Approximate values from a learned model for possibly hypothetical materials:

ML-r2SCAN with HSE06 band edges predicts that antisite I on the Ga sublattice in AgGaI4O12 (space group No. 2) (remark: further charges may be stable) has a (0/+1) thermodynamic transition level above the valence band edge of 2.24 eV.
ML-HSE06 gives N incorporated on the Si sublattice in tricadmium silicate (space group No. 129) (remark: further charges may be stable) a (0/+1) thermodynamic transition level above the valence band edge of 2.09 eV.
ML-r2SCAN with HSE06 band edges gives Sr incorporated on the Ag sublattice in AgAlBe2S4 (space group No. 7) (remark: further charges may be stable) a (0/+1) thermodynamic transition level above the valence band edge of 3.63 eV.
ML-HSE06 gives interstitial H in AgGaHg2S4 (space group No. 121) (remark: further charges may be stable) a (0/+1) thermodynamic transition level above the valence band edge of 1.20 eV.
ML-HSE06 gives Se incorporated on the Sb sublattice in BaMg5Sb4 (space group No. 164) (remark: further charges may be stable) a (0/+1) thermodynamic transition level above the valence band edge of 0.83 eV.
ML-DD-RSH-CAM gives F incorporated on the O sublattice in lanthanum oxysulfate (space group No. 15) (remark: further charges may be stable) a (0/+1) thermodynamic transition level above the valence band edge of 7.20 eV.
ML-r2SCAN+rVV10 with HSE06 band edges gives Pt on Te's site in Bi2Te2S (space group R-3m) (remark: further charges may be stable) a (0/+1) thermodynamic transition level above the valence band edge of 0.19 eV.
ML-HSE06 predicts that antisite Sc on the Sb sublattice in S6Sb3Sc (space group No. 55) (remark: further charges may be stable) has a (0/+1) thermodynamic transition level above the valence band edge of 0.13 eV.
ML-HSE06 predicts that Br incorporated on the Se sublattice in AgInSe4Si (space group No. 82) (remark: further charges may be stable) has a (0/+1) thermodynamic transition level above the valence band edge of 1.92 eV.
ML-r2SCAN with HSE06 band edges predicts that As incorporated on the Si sublattice in FeRuSiTi (space group No. 216) (remark: further charges may be stable) has a (0/+1) thermodynamic transition level above the valence band edge of 1.31 eV.
ML-HSE06 predicts that Sn on In's site in MgZrIrIn (space group F-43m) (remark: further charges may be stable) has a (0/+1) thermodynamic transition level above the valence band edge of 1.11 eV.
ML-r2SCAN with HSE06 band edges predicts that P incorporated on the N sublattice in N2Si (space group No. 205) (remark: further charges may be stable) has a (0/+1) thermodynamic transition level above the valence band edge of 0.72 eV.